At the ML-DFT (r2SCAN) level, As3O2S3 (space group I4/mmm) shows a formation energy of -0.4 eV per atom. At the ML-r2SCAN+rVV10 level, Sr3As8Te3 (space group P21/m) shows a formation energy of -0.7 eV per atom. According to ML-DFT (r2SCAN), orthorhombic Ti5Ga2Sn (space group Fmmm) has a formation energy of -0.4 eV per atom. At the ML-DFT (r2SCAN) level, orthorhombic La6Ga14Pd6Pt5 (space group Fmmm) shows a formation energy of -0.9 eV per atom. According to ML-DFT (r2SCAN), monoclinic Y3Al2N5 (space group P2_1/c) has a formation energy of -1.7 eV per atom. At the ML-DFT (r2SCAN) level, Pd2NiAl (space group F-43m) shows a formation energy of -0.5 eV per atom. At the ML-DFT (r2SCAN) level, cubic samarium dihydride shows a formation energy of -0.8 eV per atom. At the ML-r2SCAN+rVV10 level, monoclinic C7H4IAs (space group P2_1/c) shows a formation energy of 0.1 eV per atom. According to ML-DFT (r2SCAN), Mg3RhAl3Si2 (space group P-62m) has a formation energy of -0.3 eV per atom. According to ML-r2SCAN+rVV10, triclinic Li2H29C26N9O10 (space group P1) has a formation energy of -0.3 eV per atom. At the ML-DFT (r2SCAN) level, trigonal Y4Al2GeN (space group P-3m1) shows a formation energy of -0.8 eV per atom. At the ML-DFT (r2SCAN) level, Sr3Ga6Fe2Co4B3 (space group Cm) shows a formation energy of -0.2 eV per atom.